* amorphous SiO₂/HfO₂ stack with an oxide layer whose cations are 75% beryllium and 25% yttrium: ML-r²SCAN (remark: a learned potential made the glass; this method failed a lab check; the HfO2 is largely crystalline) threshold shift -0.070 V
* AgScZr2Te6 (space group P312), Nb on Zr's site: ML-r2SCAN+rVV10 with HSE06 band edges (remark: further charges may be stable) transition level above valence band (0/-1) 0.45 eV
* FeSbP (space group P2₁/c), point defect Te_P, at the allowed chemical potentials that minimize its formation energy: ML-r2SCAN with HSE06 band edges (remark: further charges may be stable) formation energy with Fermi level in mid gap 0.60 eV
* ZnCdTe (93.75% Zn)/Zn₀.₆₂₅Mg₀.₃₇₅S₀.₂₅Te₀.₇₅, pseudomorphic on ZnTe(001): ML-HSE06 + spin-orbit coupling (remark: this method failed a lab check) electron barrier from the first layer into the second -0.23 eV